Pd5B2/Cd2SeTe(110) interface by ML-DFT-r2SCAN -> interfacial energy σ 0.6 J/m²
YZn12/4H-SiC(000-1) interface by ML-DFT-r2SCAN -> interfacial energy σ 1.9 J/m²
nitinol/SiGe(100) interface by ML-DFT-r2SCAN -> interfacial energy σ 0.0 J/m²
vanadium diboride/germanium(100) interface by ML-DFT-r2SCAN -> interfacial energy σ 1.9 J/m²
TaV2/silicon(100) interface, with C segregation by ML-DFT-r2SCAN -> interfacial energy σ 0.2 J/m²
Cr3Ge on CdS(000-1) by ML-DFT-r2SCAN -> interfacial energy σ 1.2 J/m²
vanadium phosphide/aluminum nitride (0001) interface by ML-DFT-r2SCAN -> interfacial energy σ 2.2 J/m²
BaSi6 on Si(110), with segregated As by ML-DFT-r2SCAN -> interfacial energy σ 0.1 J/m²
ZrNi/cadmium telluride (001) interface by ML-DFT-r2SCAN -> interfacial energy σ 0.2 J/m²
NbRh/indium phosphide (100) interface by ML-DFT-r2SCAN -> interfacial energy σ 0.0 J/m²
Gd3Si5/CdZnTe2(001) interface by ML-DFT-r2SCAN -> interfacial energy σ -0.1 J/m²
VNi2/Ga2AsP(110) interface by ML-DFT-r2SCAN -> interfacial energy σ 0.8 J/m²
dimolybdenum carbide/β-Ga2O3(001) interface by ML-DFT-r2SCAN -> interfacial energy σ 2.2 J/m²
Rh2Sn/silicon(111) interface, with Cl segregation by ML-DFT-r2SCAN -> interfacial energy σ -0.8 J/m²
yttrium diboride/SiGe(100) interface by ML-DFT-r2SCAN -> interfacial energy σ 0.8 J/m²
YRh5/silicon(110) interface, with B segregation by ML-DFT-r2SCAN -> interfacial energy σ -2.8 J/m²
lithium/zinc oxide (0001) interface by ML-DFT-r2SCAN -> interfacial energy σ -6.7 J/m²
PtGe2 on AlN(10-10) by ML-DFT-r2SCAN -> interfacial energy σ 1.9 J/m²
La2Ni3/gallium antimonide (100) interface by ML-DFT-r2SCAN -> interfacial energy σ -1.5 J/m²
V2Ga5 on InAs(110) by ML-DFT-r2SCAN -> interfacial energy σ 1.1 J/m²
NbPt2/cadmium selenide (000-1) interface by ML-DFT-r2SCAN -> interfacial energy σ 1.2 J/m²
Y3Au2/6H-SiC(000-1) interface by ML-DFT-r2SCAN -> interfacial energy σ 1.3 J/m²
TaSi2 on InGaAs2(110) by ML-DFT-r2SCAN -> interfacial energy σ 1.5 J/m²
NbRh3/boron phosphide (001) interface by ML-DFT-r2SCAN -> interfacial energy σ 1.2 J/m²
ZrRh3/zinc telluride (001) interface by ML-DFT-r2SCAN -> interfacial energy σ 0.5 J/m²
Ta2B on 3C-SiC(001) by ML-DFT-r2SCAN -> interfacial energy σ 2.3 J/m²
Hf5Si3/6H-SiC(0001) interface by ML-DFT-r2SCAN -> interfacial energy σ 1.8 J/m²
NbNi3 on GaN(000-1) by ML-DFT-r2SCAN -> interfacial energy σ 1.9 J/m²
molybdenum mononitride/silicon(100) interface, with H segregation by ML-DFT-r2SCAN -> interfacial energy σ -2.7 J/m²
ruthenium aluminide/4H-SiC(0001) interface by ML-DFT-r2SCAN -> interfacial energy σ 1.9 J/m²
RuSb/In2AsP(110) interface by ML-DFT-r2SCAN -> interfacial energy σ 0.6 J/m²
tungsten/3C-SiC(110) interface by ML-DFT-r2SCAN -> interfacial energy σ 2.7 J/m²